{"compound": "BaLaB12", "space_group": "P4/mmm", "method": "ML-r²SCAN", "wavelength of the dip in reflectivity [nm]": 689}
{"compound": "AgCoB", "space_group": "Cmce, no. 64", "method": "ML-r²SCAN", "wavelength of the dip in reflectivity [nm]": 484}
{"compound": "SrLaAl2Si2", "space_group": "P-3m1, no. 164", "method": "ML-r²SCAN", "wavelength of the dip in reflectivity [nm]": 524}
{"compound": "Gd8BiTe4Se3", "space_group": "R-3m, no. 166", "method": "ML-r²SCAN", "wavelength of the dip in reflectivity [nm]": 473}
{"compound": "Ca2CuGe3", "space_group": "Fmmm, no. 69", "method": "ML-r²SCAN", "wavelength of the dip in reflectivity [nm]": 554}
{"compound": "TiNiAs2", "space_group": "Pnma, no. 62", "method": "ML-r²SCAN", "wavelength of the dip in reflectivity [nm]": 490}
{"compound": "SrAcGa6Ir2Rh6", "space_group": "Fmm2, no. 42", "method": "ML-r²SCAN", "wavelength of the dip in reflectivity [nm]": 533}
{"compound": "Mo2AsS", "space_group": "Amm2, no. 38", "method": "ML-r²SCAN", "wavelength of the dip in reflectivity [nm]": 503}
{"compound": "Ti4PtIn", "space_group": "F-43m, no. 216", "method": "ML-r²SCAN", "wavelength of the dip in reflectivity [nm]": 473}
{"compound": "Y2InMg2", "space_group": "Cmmm", "method": "ML-r²SCAN", "wavelength of the dip in reflectivity [nm]": 529}
{"compound": "ScHfNi", "space_group": "Pnma, no. 62", "method": "ML-r²SCAN", "wavelength of the dip in reflectivity [nm]": 477}
{"compound": "Y2Ga3Al", "space_group": "Cm", "method": "ML-r²SCAN", "wavelength of the dip in reflectivity [nm]": 616}